| Formula | Functional | Remark | Work of separation [J/m²] |
|---|---|---|---|
| NiAl(110)/O-ended delafossite-structured PtCoO2(01−11) stack | ML-r2SCAN+rVV10 | this method failed a lab check | 2.58 |